Estimated by a model fitted to DFT

1. hexagonal SrCuAs(11-20) on an orthorhombic germanium monosulfide (100) substrate: surrogate r2SCAN+rVV10 work of separation W_sep 0.78 J m⁻²
2. trigonal SrMg2Sb2(0001) on a cubic LiAlSi(110) substrate: surrogate r2SCAN+rVV10 work of separation W_sep 0.9 J m⁻²
3. R-3m Sr3V2O8(01-15) on Pbca PdS2(001): surrogate r2SCAN+rVV10 work of separation W_sep 0.38 J m⁻²
4. cubic NdHg(110) on a trigonal Rb2PtC2(10-10) substrate: surrogate r2SCAN+rVV10 (remark: this method failed a lab check: work of separation) work of separation W_sep 0.46 J m⁻²
5. Cmcm NiB(010) on Fm-3m PbSe(100): surrogate r2SCAN+rVV10 (remark: this method failed a lab check: work of separation) work of separation W_sep 0.96 J m⁻²
6. R-3m TlBiS2(0001) on Fm-3m HgF2(111): surrogate r2SCAN+rVV10 work of separation W_sep 0.59 J m⁻²
7. hexagonal Ti2AlC(0001) on a titanium dioxide (101) [P42/mnm] substrate: surrogate r2SCAN+rVV10 (remark: this method failed a lab check: work of separation) work of separation W_sep 3.65 J m⁻²
8. monoclinic CuAl(001) on a cubic BaMoO3(100) substrate: surrogate r2SCAN+rVV10 work of separation W_sep 2.68 J m⁻²
9. tetragonal TaRu(101) on an orthorhombic zirconium disilicide (001) substrate: surrogate r2SCAN+rVV10 work of separation W_sep 3.99 J m⁻²
10. hexagonal pentatitanium trisilicide (10-10) on a cubic gallium phosphide (100) substrate: surrogate r2SCAN+rVV10 (remark: this method failed a lab check: work of separation) work of separation W_sep 3.03 J m⁻²
11. monoclinic LiTa3O8(110) on a cubic rubidium hexachlorostannate (110) substrate: surrogate r2SCAN+rVV10 work of separation W_sep 0.31 J m⁻²
12. hexagonal Hf5Si3(10-10) on an orthorhombic calcium titanate (100) substrate: surrogate r2SCAN+rVV10 (remark: this method failed a lab check: work of separation) work of separation W_sep 2.67 J m⁻²
13. cubic hafnium dodecaboride (100) on an orthorhombic sodium magnesium fluoride (010) substrate: surrogate r2SCAN+rVV10 (remark: this method failed a lab check: work of separation) work of separation W_sep 1.11 J m⁻²
14. cubic potassium telluride (110) on a cubic rubidium fluoride (100) substrate: surrogate r2SCAN+rVV10 work of separation W_sep 0.24 J m⁻²
15. Im-3m Cr(100) on P3121 GeO2(10-10): surrogate r2SCAN+rVV10 (remark: this method failed a lab check: work of separation) work of separation W_sep 3.05 J m⁻²
16. cubic vanadium(100) on a tetragonal Hf5Te4(110) substrate: surrogate r2SCAN+rVV10 work of separation W_sep 2.09 J m⁻²